1. TbMoSi (#59), (001) face: ML-r2SCAN work function φ 2.6 eV
2. AcFeRh₂ (#123), (112) face: ML-r2SCAN work function φ 3.0 eV
3. La₃IrBa (#62), (101) face: ML-r2SCAN work function φ 2.5 eV
4. IrAl (#166), (0001) face: ML-r2SCAN+D4 work function φ 4.8 eV